Estimated by a model fitted to DFT

According to ML-r²SCAN+rVV10, R-3m Sr2NI(11-20) on Pnma YCuS2(001) has a work of interfacial separation of 0.73 J/m². According to ML-r²SCAN+rVV10, the YbIn(111)/W2C(010) interface has a work of interfacial separation of 3.34 J/m². At the ML-r²SCAN+rVV10 level, the Hf3AlN(010)/Se(10-10) interface (remark: this method failed a lab check: work of separation) shows a work of interfacial separation of 4.35 J/m². At the ML-r²SCAN+rVV10 level, R3m InSe(0001) on P63/mmc BaAgP(0001) shows a work of interfacial separation of 0.52 J/m². At the ML-r²SCAN+rVV10 level, the CuAl(11-2)/MgPd(110) interface shows a work of interfacial separation of 2.68 J/m². According to ML-r²SCAN+rVV10, the CaCO3(10-11)/CdP2(110) interface has a work of interfacial separation of 0.77 J/m². According to ML-r²SCAN+rVV10, Y(0001)/rutile-type GeO2(110) (remark: this method failed a lab check: a work of adhesion's change between two substrates) has a work of separation (WoS) of 4.61 J/m². At the ML-r²SCAN+rVV10 level, R-3m KTbS2(10-14) on P42/mnm SnO2(101) shows a work of interfacial separation of 0.83 J/m². According to ML-r²SCAN+rVV10, P21/m MoTe2(001) on P2/c ZnWO4(111) (remark: this method failed a lab check: work of separation) has a work of interfacial separation of 0.32 J/m². At the ML-r²SCAN+rVV10 level, the TaON(100)/CaSO4(010) interface shows a work of interfacial separation of 1.04 J/m². According to ML-r²SCAN+rVV10, the In(110)/SrY2O4(100) interface (remark: this method failed a lab check: work of separation) has a work of interfacial separation of 1.08 J/m². According to ML-r²SCAN+rVV10, Rh(111)/Na2O(110) (remark: this method failed a lab check: a work of adhesion's change between two substrates) has a work of separation (WoS) of 1.42 J/m².